compound & symmetry & functional & zero-frequency electronic birefringence Δn(0) \\
\hline
Ge$_{28}$H$_{38}$Br$_{2}$Cu$_{2}$N$_{2}$P$_{2}$PtO$_{2}$ & P$\bar{1}$ & ML-r2SCAN+rVV10 shifted to the HSE06 gap & 0.151 \\
Sc3CoO6 & Cmc21 & ML-r2SCAN+U shifted to the HSE06 gap & 0.107 \\
Sb$_{2}$MnF$_{14}$ & P$\bar{1}$ & ML-r2SCAN+rVV10 shifted to the HSE06 gap & 0.037 \\
Rb$_{4}$CaGe$_{2}$O$_{7}$ & P$\bar{1}$ & ML-r2SCAN shifted to the HSE06 gap & 0.0246 \\
NiCoP$_{2}$S$_{6}$ & C2 & ML-r2SCAN+rVV10 shifted to the HSE06 gap & 0.40 \\
SrPbS$_{4}$ & P4/nbm & ML-r2SCAN shifted to the HSE06 gap & 0.176 \\
YMg$_{3}$Sb$_{3}$ & R$\bar{3}$ & ML-r2SCAN+rVV10 shifted to the HSE06 gap & 0.107 \\
Ac$_{2}$AlN$_{3}$ & C2/c & ML-r2SCAN shifted to the HSE06 gap & 0.071 \\